Compound	Space group	System	Functional	Result
P3Sn5	No. 193	-	ML-r²SCAN	ρ0λ along the best axis 20.2 ×10⁻¹⁶ Ω m²
Au2Cs2Se4Zr	No. 21	-	ML-r2SCAN with spin–orbit coupling	valence-band spin-splitting strength αv 0.2192 eV Å
GeRuSr	No. 129	-	ML-r²SCAN	vm 2.58 km s⁻¹
IO2Rb3	No. 123	-	ML-HSEsol	volumetric mass density 3.96 g/cc
Li5TiZn4	No. 123	-	ML-r²SCAN	shear-wave speed cs 2.93 km s⁻¹
In2Mg4SrTl	No. 187	-	ML-r²SCAN	second-order elastic constant C11 71 GPa
BiHf4LiLu4O17	No. 2	-	ML-r²SCAN	r²SCAN energy gap without spin-orbit interaction 2.48 eV
MoTa2Tc	No. 225	-	ML-r²SCAN	visible transmittance T_vis at a film thickness of 10 nm 19.2 %
Mg6Sn5	No. 194	-	ML-r²SCAN	absorptive part of the interband relative permittivity at 1 eV 52.5
Zn2BeWN4	Pmn21	-	ML-r²SCAN	VB1–VB2 splitting 0.056 eV
Br6CsNaPt	No. 149	-	ML-r2SCAN+rVV10	estimated SOC-corrected minimum direct gap 1.83 eV
Au2Mn6Rh	No. 71	-	ML-r²SCAN	K 120 GPa
CoMg2N4W	No. 11	-	ML-r²SCAN	modulus of the electron spin polarization P(EF) 0.2 %
Al2Te3	R-3m	(01-111) surface	ML-r2SCAN+rVV10	average surface stress (fxx + fyy)/2 (positive in tension) 0.36 N/m
La4PSbTe2	No. 10	-	ML-r²SCAN	Poisson's ratio (μ) 0.267
IrNi6Rh	No. 139	-	ML-r²SCAN	vm 3.37 km s⁻¹